Estimated by a model fitted to DFT

F-43m LiAlSi(110) on Fm-3m Rb2Te(110)
functional: ML-estimated r2SCAN+rVV10
work of separation: 0.49 J/m^2

hexagonal Be(0001) on a zinc-blende AlSb(111)A substrate
functional: ML-estimated r2SCAN+rVV10
remark: this method failed a lab check: work of separation
work of separation: 1.09 J/m^2

orthorhombic K2PtS2(001) on a cubic NaCl(100) substrate
functional: ML-estimated r2SCAN+rVV10
work of separation: 0.26 J/m^2

C2/m CuAl(10-1) on C2/m MnPS3(001)
functional: ML-estimated r2SCAN+rVV10
remark: this method failed a lab check: work of separation
work of separation: 0.58 J/m^2

cubic MgPd(100) on a rutile RuO2(100) substrate
functional: ML-estimated r2SCAN+rVV10
work of separation: 2.62 J/m^2

oP10-CrB4(100) on an antifluorite Na2O(110) substrate
functional: ML-estimated r2SCAN+rVV10
remark: this method failed a lab check: work of separation
work of separation: 2.66 J/m^2

orthorhombic PtSi(100) on a zircon-type CaCrO4(110) substrate
functional: ML-estimated r2SCAN+rVV10
remark: this method failed a lab check: work of separation
work of separation: 1.22 J/m^2

I4/mcm Ta5Ge3(101) on Fm-3m Cu(110)
functional: ML-estimated r2SCAN+rVV10
work of separation: 3.23 J/m^2

tetragonal PbF4(001) on a cubic CsPbBr3(100) substrate
functional: ML-estimated r2SCAN+rVV10
work of separation: 0.7 J/m^2

P6/mmm MgB2(0001) on P4/nmm SnO(001)
functional: ML-estimated r2SCAN+rVV10
remark: this method failed a lab check: work of separation
work of separation: 1.52 J/m^2

orthorhombic BaPd(010) on an orthorhombic KO(110) substrate
functional: ML-estimated r2SCAN+rVV10
remark: this method failed a lab check: work of separation
work of separation: 0.75 J/m^2

hexagonal C(0001) on a β-Mo2N(001) substrate
functional: ML-estimated r2SCAN+rVV10
work of separation: 0.78 J/m^2